ML-r2SCAN+rVV10 predicts that Ga2SiSeS2 (space group P-1, #2) has an elastic constant C13 of 11 GPa. ML-r2SCAN meta-GGA gives Sc4Ni3As4Pd3 (space group C2/m, #12) an elastic constant C13 of 92 GPa. ML-r2SCAN+U and HSE06 predicts that Sc3InCo3RuO12 (space group P1, #1) has an elastic constant C13 of 138 GPa. ML-r2SCAN meta-GGA gives V8GaN4 (vanadium gallium nitride) (space group Pmma, #51) an elastic constant C13 of 139 GPa. ML-r2SCAN meta-GGA gives Li3Rh2Zn4 (space group P-3m1) an elastic constant C13 of 43 GPa. ML-r2SCAN meta-GGA predicts that Ce2Ga3Ge2 (cerium gallium germanide) (space group C2/m, #12) has an elastic constant C13 of 38 GPa. ML-r2SCAN meta-GGA gives Ba5(VO4)3S (space group P2_1/m, #11) an elastic constant C13 of 44 GPa. ML-r2SCAN meta-GGA predicts that intermetallic MgPd2Al2 (space group P4/mbm, #127) has an elastic constant C13 of 88 GPa. ML-r2SCAN meta-GGA predicts that Hf5Ti6Si7 (hafnium titanium silicide) (space group P4/mmm, #123) has an elastic constant C13 of 74 GPa. ML-r2SCAN meta-GGA gives SiAg10CF4 (space group R-3m, #166) an elastic constant C13 of 70 GPa. ML-r2SCAN meta-GGA gives intermetallic BaLa6Sc2 (space group C2/m, #12) an elastic constant C13 of 10 GPa. ML-r2SCAN+rVV10 predicts that ZrHSe (space group Cm, #8) has an elastic constant C13 of 45 GPa.